Learned estimates of DFT results for known or invented materials.

With ML-r2SCAN meta-GGA, we obtain for the ScSn$_2$/c-BN (110) metal-semiconductor junction an interface energy E$_{int}$ of 2.71 J/m^2. With ML-r2SCAN meta-GGA, we obtain for the Hf$_2$Ga$_3$/O-terminated diamond (111) metal-semiconductor junction an interface energy E$_{int}$ of -5.56 J/m^2. Calculations on the NbB$_2$/4H-SiC (0001) metal-semiconductor junction with ML-r2SCAN meta-GGA yield an interface energy E$_{int}$ of 1.36 J/m^2. With ML-r2SCAN meta-GGA, we obtain for the Pt$_3$Sn/AlAs (001) metal-semiconductor junction an interface energy E$_{int}$ of -0.12 J/m^2. With ML-r2SCAN meta-GGA, we obtain for the Ta$_2$B/SiGe (110) metal-semiconductor junction an interface energy E$_{int}$ of 1.20 J/m^2. Calculations on the PdGe/4H-SiC (0001) metal-semiconductor junction with ML-r2SCAN meta-GGA yield an interface energy E$_{int}$ of 1.59 J/m^2. Calculations on the ErS/diamond (100) metal-semiconductor junction with ML-r2SCAN meta-GGA yield an interface energy E$_{int}$ of 3.84 J/m^2. With ML-r2SCAN meta-GGA, we obtain for the Ti$_3$Pt$_5$/InGaP$_2$ (110) metal-semiconductor junction an interface energy E$_{int}$ of 0.74 J/m^2. With ML-r2SCAN meta-GGA, we obtain for the MoSi$_2$/Ge (111) metal-semiconductor junction an interface energy E$_{int}$ of 1.80 J/m^2. Calculations on the MgY/Si (111) metal-semiconductor junction, with Ir segregated at the interface with ML-r2SCAN meta-GGA yield an interface energy E$_{int}$ of -1.02 J/m^2. Calculations on the AgZn/Ge (111) metal-semiconductor junction with ML-r2SCAN meta-GGA yield an interface energy E$_{int}$ of 0.65 J/m^2. With ML-r2SCAN meta-GGA, we obtain for Ca2In on Si(111) an interface energy E$_{int}$ of 0.11 J/m^2. With ML-r2SCAN meta-GGA, we obtain for the Pd$_2$B/InAlAs$_2$ (001) metal-semiconductor junction an interface energy E$_{int}$ of 0.54 J/m^2. With ML-r2SCAN meta-GGA, we obtain for the PtSn/N-terminated diamond (110) metal-semiconductor junction an interface energy E$_{int}$ of 5.07 J/m^2. Calculations on the Zr/H-terminated diamond (111) metal-semiconductor junction with ML-r2SCAN meta-GGA yield an interface energy E$_{int}$ of 0.76 J/m^2. With ML-r2SCAN meta-GGA, we obtain for the ScPt$_3$/AlN (0001) metal-semiconductor junction an interface energy E$_{int}$ of 1.82 J/m^2.